Estimated by a model fitted to DFT

## cubic TmAu (110)/cubic SrHg (110) junction
ML-r²SCAN+rVV10 results
work of separation (WoS): 1.6 J/m²

## V(110) on Mo2C(110) (ζ-Fe2N structure)
ML-r²SCAN+rVV10 results
remark: this method has passed no lab check, and failed one on pairs that react
interfacial cleavage energy: 5 J/m²

## cubic Co2MnSi (111)/tetragonal ThOS (001) junction
ML-r²SCAN+rVV10 results
remark: this method failed a lab check: work of separation
work of separation (WoS): 1.7 J/m²

## rhombohedral Sr2NBr (10-14)/cubic Mg2Si (111) junction
ML-r²SCAN+rVV10 results
work of separation (WoS): 0.9 J/m²